Machine-learning estimates, not calculations

With ML-r2SCAN+rVV10, we obtain for cubic NbN(100) covered by cubic NdHg(100) a work of interfacial separation of 2.06 J m-2.
Calculations on cubic Li2S(111) covered by tetragonal Nb4O5(201) with ML-r2SCAN+rVV10 (remark: this method failed a lab check: work of separation) yield a work of interfacial separation of 0.89 J m-2.
Calculations on tetragonal CoGa3(111) covered by tetragonal Sn(100) with ML-r2SCAN+rVV10 yield a work of interfacial separation of 1.42 J m-2.
Calculations on Im-3m W(111) on R-3m Ba3V2O8(01-12) with ML-r2SCAN+rVV10 (remark: this method failed a lab check: work of separation) yield a work of interfacial separation of 1.25 J m-2.
With ML-r2SCAN+rVV10, we obtain for cubic CaSe(100) covered by tetragonal ZnGa2Te4(100) a work of interfacial separation of 0.29 J m-2.
With ML-r2SCAN+rVV10, we obtain for cubic ZrO2(111) covered by orthorhombic Zn2SnO4(101) [spinel (111)] a work of interfacial separation of 0.92 J m-2.
Calculations on orthorhombic BaSi2O5(100) covered by cubic Co(111) with ML-r2SCAN+rVV10 (remark: this method failed a lab check: work of separation) yield a work of interfacial separation of 0.32 J m-2.
Calculations on Ni(001) on NbO(110) with ML-r2SCAN+rVV10 (remark: this method has passed no lab check, and failed one on pairs that react) yield a work of separation (WoS) of 3.81 J m-2.
Calculations on rhombohedral Bi4Te3(10-14) covered by rhombohedral KLaS2(10-11) with ML-r2SCAN+rVV10 yield a work of interfacial separation of 0.48 J m-2.
Calculations on cubic GaN(110) covered by rhombohedral Y2C(0001) with ML-r2SCAN+rVV10 (remark: this method failed a lab check: work of separation) yield a work of interfacial separation of 2.67 J m-2.
With ML-r2SCAN+rVV10, we obtain for cubic VRh3(100) covered by orthorhombic YGe(001) a work of interfacial separation of 3.34 J m-2.
With ML-r2SCAN+rVV10, we obtain for trigonal SnS2(0001) covered by cubic Cs2SnCl6(111) a work of interfacial separation of 0.24 J m-2.
Calculations on cubic GaSb(110) covered by tetragonal CuAlTe2(103) with ML-r2SCAN+rVV10 yield a work of interfacial separation of 0.7 J m-2.
Calculations on orthorhombic CsS(011) covered by hexagonal LiNbO2(0001) with ML-r2SCAN+rVV10 yield a work of interfacial separation of 0.69 J m-2.
With ML-r2SCAN+rVV10, we obtain for orthorhombic CaSO4(001) covered by monoclinic Ni3Sn4(20-1) (remark: this method failed a lab check: work of separation) a work of interfacial separation of 0.29 J m-2.
Calculations on cubic TmNiSb(110) covered by SiO2(100) [I-42d] with ML-r2SCAN+rVV10 yield a work of interfacial separation of 2.15 J m-2.
With ML-r2SCAN+rVV10, we obtain for orthorhombic VB(010) covered by hexagonal FeSn(10-10) a work of interfacial separation of 3.35 J m-2.
With ML-r2SCAN+rVV10, we obtain for I4/mcm Ta2Ni(110) on Fm-3m Au(110) a work of interfacial separation of 4.34 J m-2.
Calculations on hexagonal Ti2GaC(10-10) covered by cubic Nb3Sn(110) with ML-r2SCAN+rVV10 yield a work of interfacial separation of 3.51 J m-2.
With ML-r2SCAN+rVV10, we obtain for cubic PbS(111) covered by W(111) [Pm-3n] (remark: this method failed a lab check: work of separation) a work of interfacial separation of 2.68 J m-2.
With ML-r2SCAN+rVV10, we obtain for monoclinic BiO2(100) covered by cubic Ba2MgWO6(111) a work of interfacial separation of 1.53 J m-2.
Calculations on Pna21 ZnGeN2(010) on P4/nmm WO3(001) with ML-r2SCAN+rVV10 yield a work of interfacial separation of 0.9 J m-2.
Calculations on cubic Ti3InN(100) covered by cubic ZrN(100) with ML-r2SCAN+rVV10 yield a work of interfacial separation of 2.41 J m-2.
With ML-r2SCAN+rVV10, we obtain for tetragonal MoSi2(001) covered by cubic Cr3Si(100) a work of interfacial separation of 4.29 J m-2.